Estimates, from a fitted model

Columns: ML-estimated refraction index; ML-estimated formation energy [eV per atom]; ML-estimated θ_D [K]
NaBrF6 [R-3, #148] | 1.56, -1.42, 232
Na2HfSi2S7 [P-1, #2] | 2.19, -1.27, 248
Li3HoSi2H6O10 | 1.60, -2.26, 500
Na4ZrO4 | 1.66, -2.43, 441
ErCo3Br9 | 1.98, -1.07, 142
Ag2CoTe2O14H12 | 1.74, -1.01, 321
K0.2Na0.8F | 1.33, -2.97, 442
GaLiO10Si4 | 1.54, -2.95, 558
MgIn2Te4 | 2.88, -0.59, 167
Li2H2CrO5 [P21, #4] | 1.76, -1.72, 383
Ti3SiNiS3O18 | 1.86, -2.24, 528
Mn0.98Fe0.002P0.008Sn0.97Ho0.04Sb2O6 [R-3] | 2.10, -1.73, 319
Tb6Ge6W2O27 | 2.01, -2.80, 425
Ag2HgH4 | 2.15, 0.18, 180
OsBr2Se | 3.20, -0.34, 146
Cs3NaPbCl6 | 1.68, -1.93, 143
Ca3Nb2O8 | 1.97, -3.21, 473
Ba3Al2Ge3O12 | 1.74, -2.87, 416
CdPbS3 | 3.00, -0.46, 207
AgGaZrS4 | 2.75, -1.13, 259
TbAgSnTe3 | 3.95, -0.77, 178
AlTeO3F | 1.84, -2.40, 394
LiY0.995Ho0.005F4 | 1.46, -4.07, 430
Nd(HF)(AuF4)2F | 1.53, -2.09, 182